Estimates, from a fitted model

Columns: ML-estimated coefficient of thermal conductivity [W/(m K)]; ML-estimated modulus of elasticity [GPa]; ML-estimated highest optical mode frequency [cm⁻¹]; ML-estimated H_V [GPa]; ML-estimated volume per atom [Å³]
AlGa₄Se₈ is 1.2, 58, 390, 3.80, 25
KY₀.₉₈Er₀.₀₂F₄ is 3.4, 66, 420, 1.55, 15.0
Li₄Cs₂Si₆O₁₅ is 1.9, 87, 1200, 5.8, 13.5
Si3PdP4 is 9, 139, 520, 8.2, 17.9
ClSY (space group #59) is 3.5, 45.4, 320, 2.12, 27
Sb₄O₇ is 3.6, 94, 770, 5.3, 14.6
Ba₀.₅Mg₀.₅TiSeS₂ is 0.64, 68, 400, 2.21, 22
RbPt₂Cl₅ is 1.2, 19.9, 350, 1.16, 26
PdCl4 is 3.3, 20.5, 430, 1.22, 24
Al₇V₂ is 10, 210, 380, 2.60, 15.0
Zr₀.₉Y₀.₁O₁.₉₂₆ is 2.9, 215, 740, 13.7, 11.6
SrMnP2PdO9 is 2.8, 95, 1100, 6.8, 12.9
Ca₂.₈₃Sr₀.₀₅Fe₀.₀₉Mn₀.₀₃Ni₂Si₃O₁₂ is 5.2, 194, 970, 11.2, 11.1
MgMn₂TeO₆ is 3.7, 176, 710, 7.3, 11.1
LiTlI2 is 0.37, 18.8, 200, 0.408, 34
CsPb₂F₅ is 0.61, 34.9, 380, 1.01, 19.8
SbIrCl is 7.2, 102, 290, 5.1, 21
EuRbGeTe₄ is 0.67, 21.6, 230, 1.30, 37
Mg₂Ge₀.₃₈Si₀.₆₂ is 4.0, 107, 280, 5.3, 21
CuBr₀.₆I₀.₄ is 0.9, 35.8, 160, 0.73, 25
CaPbO₃ (calcium metaplumbate) (space group #167) is 3.0, 147, 610, 5.3, 13.6
K3MnNiPSe5 is 0.9, 29.3, 410, 1.55, 27
Sm₃AsTe₃ is 1.2, 68, 180, 2.66, 31
NdYbS₃ is 1.4, 92, 320, 3.14, 23